Machine-learned estimates follow: all values approximate what the named method would give, and none is a calculation or measurement. Some random noise has been added.

The predicted binding energy (positive if they attract) (between neutral defects) for a Cl_F-C_i pair in fluorite CaF2, using ML-predicted DFT-HSE06, is 0.1 eV.
At the ML-predicted DFT-r2SCAN level, the dopant segregation energy (positive if the dopant prefers the semiconductor interior to every interface site) for the ruthenium interstitial at the Ge(100) face beneath a layer of LaSi2 (remark: an idealized interface) is -3.2 eV.
For reference, the ML-predicted DFT-r2SCAN relaxed separation work (lower of the values for leaving the impurity on the film or on the substrate) for Au(111) deposited over an amount of chromium equivalent to 0.18 ML on X2 oxyorthosilicate-structured Y2SiO5(-111) (remark: not checked against measurements) is 1.4 J m-2.
Within ML-predicted DFT-HSE06, the overall cluster binding energy (all species neutral, positive when more stable than the fully separated parts) for a cluster of one As and two Sb substituted next to a vacancy in silicon comes to about 4.75 eV.
In the ML-predicted DFT-r2SCAN description of a single arsenic atom replacing Si at the interface between Cu and SiGe(110) (remark: an idealized interface), the interface segregation energy is -0.5 eV.
If ML-predicted DFT-r2SCAN is used for an interface between GdSi (FeB type) and SiGe(110) containing an extra fluorine atom between lattice sites (remark: an idealized interface), the resulting interface segregation energy (referenced to the dopant inside the semiconductor, negative if the best interface site attracts it) is -3.5 eV.
Method: ML-predicted DFT-r2SCAN; property: work of separation (relaxed, with the impurity staying on whichever surface gives the lower energy); structure: the Ga(010)/Sr-terminated cubic perovskite-structured SrVO3(001) junction incorporating 4.1e14 atoms/cm² of fluorine (remark: not checked against measurements); value: about 0.6 J m-2.
ML-predicted DFT-HSE06 predicts the binding energy (positive if they attract) (between neutral defects) for Zn in an interstitial position neighboring a P dopant on a S site in 2H-MoS2 to be 2.0 eV.
The interfacial segregation energy obtained with ML-predicted DFT-r2SCAN for ZrH on Si(110) with an interstitial zirconium atom at the interface (remark: an idealized interface) is -2.2 eV.
The ML-predicted DFT-r2SCAN value of the relaxed separation energy per unit area for an overlayer of Cr(110) on rock salt-structured TiN(110) with 6.6e14 atoms/cm² of fluorine at the buried interface (remark: not checked against measurements) is 0.7 J m-2.
System: the As–Li complex (As_O–Liᵢ) in rock salt magnesium monoxide; functional: ML-predicted DFT-HSE06; E_bind for neutral pair from neutral constituents (> 0 is attractive): 4.8 eV.
Note that the ML-predicted r2SCAN+rVV10 work of separation for TaN(10-10) (tungsten carbide type) coated with W(110), with hydrogen at a dose of 7.1e14 cm^-2 at the boundary (remark: this method has passed no lab check, and failed one on pairs that react) is about 1.9 J m-2.
ML-predicted DFT-r2SCAN relaxed work of separation for the Ag(001)/ZrO2(101) (tetragonal zirconia type) boundary decorated with a sheet density of 1.2e15 boron atoms per cm² (remark: not checked against measurements): about 0.9 J m-2.
What does ML-predicted DFT-r2SCAN give for the work of separation after relaxation of Ag(111) on ζ-Fe2N-structured W2C(111) with chlorine at 13.2 atoms per nm² trapped beneath the film (remark: not checked against measurements)? 1.1 J m-2.
The value we adopt for the ML-predicted r2SCAN+rVV10 relaxed adhesion energy (work per area to split the interface, minimized over which surface keeps the impurity) of the Ag(111)/ZrO2(001) (tetragonal zirconia type) stack with carbon at a dose of 1.2e15 cm^-2 between the layers (remark: this method failed a lab check: a work of adhesion's change between two substrates) is 0.54 J m-2.
For a system consisting of yttrium on a lattice site neighboring calcium on a lattice site in α-Ge, the ML-predicted DFT-HSE06 Eb (isolated defects minus complex) for neutral pair from neutral constituents is 2.8 eV.
